## orthorhombic HfV$_{3}$B$_{4}$ (Pmm2, no. 25)
ML-DFT-r2SCAN results
λ × ρ$_{0}$: 19.9 ×10⁻¹⁶ Ω m²

## Cs4KZn3F12 (Im-3m)
ML-DFT-r2SCAN results
λ × ρ$_{0}$: 90 ×10⁻¹⁶ Ω m²

## orthorhombic Zn$_{4}$Sn$_{2}$Pt$_{9}$ (Amm2, no. 38)
ML-DFT-r2SCAN results
λ × ρ$_{0}$: 18.3 ×10⁻¹⁶ Ω m²

## monoclinic Dy$_{5}$Sc$_{8}$CdCu$_{2}$Ru (C2/m, no. 12)
ML-DFT-r2SCAN results
λ × ρ$_{0}$: 33.6 ×10⁻¹⁶ Ω m²

## monoclinic Ti$_{4}$AgSi$_{4}$ (C2/m, no. 12)
ML-DFT-r2SCAN results
λ × ρ$_{0}$: 21.9 ×10⁻¹⁶ Ω m²

## Zr2Cu2C3 (C2)
ML-DFT-r2SCAN results
λ × ρ$_{0}$: 26.8 ×10⁻¹⁶ Ω m²

## orthorhombic LaNiPdMg$_{2}$ (Pmmn, no. 59)
ML-DFT-r2SCAN results
λ × ρ$_{0}$: 15.6 ×10⁻¹⁶ Ω m²

## orthorhombic Hf$_{2}$Au$_{2}$Ga (Cmmm, no. 65)
ML-DFT-r2SCAN results
λ × ρ$_{0}$: 13.7 ×10⁻¹⁶ Ω m²

## tetragonal SrNi$_{8}$Al$_{4}$ (I4/mmm, no. 139)
ML-DFT-r2SCAN results
λ × ρ$_{0}$: 14.9 ×10⁻¹⁶ Ω m²

## tetragonal Ba$_{5}$SnGa$_{2}$ (I4/mcm, no. 140)
ML-DFT-r2SCAN results
λ × ρ$_{0}$: 73 ×10⁻¹⁶ Ω m²

## orthorhombic Pt$_{3}$Ge$_{5}$ (Pmn2$_{1}$, no. 31)
ML-DFT-r2SCAN results
λ × ρ$_{0}$: 27.4 ×10⁻¹⁶ Ω m²

## hexagonal YGa$_{3}$Pt$_{2}$ (P6/mmm, no. 191)
ML-DFT-r2SCAN results
λ × ρ$_{0}$: 13.2 ×10⁻¹⁶ Ω m²